Machine-learning estimates, not calculations

[ML-HSE06] La2O3, -2 state of Te atom at an interstitial site, hexagonal: energy barrier for diffusion (excluding formation) = 0.91 eV
[estimated r2SCAN] TiN in Fm-3m, Au substituting N and migrating via a N vacancy, rock-salt: long-range migration barrier = 3.54 eV
[surrogate HSE06] baddeleyite-type HfO2, complex of a single S atom replacing O and K at an interstitial site at nearest-neighbour separation: binding energy (positive if they attract) (between neutral defects) = 0.38 eV
[ML-HSE06] cubic BN, complex of a C atom occupying a B site and Li substituting for B (remark: shallow levels aren't counted): 0/-1 thermodynamic level (from VBM) = 1.12 eV
[estimated HSE06] cuprite Cu2O, Zn_Cu substitutional defect and C substituting for Cu on neighbouring sites: neutral-state association energy = 1.02 eV
[ML-predicted HSE06] rhombohedral LaAlO3, As on Al's site next to Zn on La's site: binding energy (positive if they attract) (As_Al(+2) + Zn_La(0) → As_Al–Zn_La(+2)) = 0.35 eV
[surrogate HSE06] HfZrO4 in Pc, Mn on the Zr sublattice next to the Si_Zr substitutional defect, an ordered alloy: binding energy (positive if they attract) (Mn_Zr(-2) + Si_Zr(0) → Mn_Zr–Si_Zr(-2)) = 0.39 eV
[ML-predicted HSE06] ZB InP, Be_In-Fe_i pair: binding energy (attraction positive) for Be_In(-1) + Fe_i(+2) → Be_In–Fe_i(+1) = 1.11 eV
[ML-HSE06] corundum (Al2O3), Ca occupying one Al site and Ba at a site normally held by Al on neighbouring sites: pair binding energy (Ba_Al(0) + Ca_Al(-1) → Ba_Al–Ca_Al(-1)) = 0.62 eV
[ML-predicted HSE06] In0.5Ga0.5As, with In and Ga in alternate (001) planes (the real alloy is mostly random), complex of substitutional F on the As sublattice and Si replacing a Ga atom (remark: shallow levels aren't counted): transition level above valence band (+1/-1) = 0.51 eV
[ML-estimated HSE06] monoclinic ZrO2, W substituting for Zr adjacent to a single F atom replacing O: binding energy (positive if they attract) (Fermi level at the host's own trapped hole's level) = -0.38 eV
[estimated HSE06] bixbyite Y2O3, Ta replacing an Y atom paired with a vacant Y site (remark: shallow levels aren't counted): charge transition level (-2/-3) below the conduction band minimum = 0.07 eV
[estimated HSE06] c-Si, substitutional Pt on the Si sublattice next to interstitial Ni: pair binding energy at total charge 0 = 0.53 eV
[ML-predicted HSE06] 4H-SiC, Pt_C-H_i complex: energy lowering upon pairing, Pt_C(0) + H_i(-1) → Pt_C–H_i(-1) = 1.39 eV
[estimated HSE06] tetragonal SrTiO3 in I4/mcm, vacant O site paired with an extra, interstitial Fe atom: defect-pair binding energy for v_O(+2) + Fe_i(+1) → v_O–Fe_i(+3) = 0.09 eV
[estimated HSE06] wurtzite AlN, As on N's site next to C on Al's site (remark: shallow levels aren't counted): thermodynamic charge transition level (+3/+1) from the valence band = 0.78 eV